1. GaAs in #216, carbon substitutional on gallium: ML-r2SCAN with HSE06 band edges (remark: further charges may be stable) (0/+) defect level above the top of the valence band 1.05 eV
2. Ni (001)–ZrO2-terminated cubic perovskite-type BaZrO3 (001) interface: ML-r2SCAN+rVV10 (remark: this method failed a lab check) work of separation 1.65 J m⁻²
3. Y6Al5Pd in #65, (021) surface plane: ML-DFT-r2SCAN work function Φ 3.27 eV
4. CdSiP2 in #115, (210) surface plane: ML-r2SCAN+rVV10 surface energy γ 0.83 J m⁻²